formula	symmetry	theory	magnetisation [T]
monoclinic Co2NbO5	P2	ML-r²SCAN+U	0.002
rhombohedral CdCe3Rb3S8	R-3m	ML-r²SCAN+rVV10	0.025